Machine-learning estimates, not calculations

Formula  Case  Method  Binding energy associated with Ag_B(-2) + v_B(-2) → Ag_B–v_B(-4) [eV]
cubic BN  1NN complex of the B vacancy with the Ag_B substitutional defect  ML-estimated HSE06  -0.44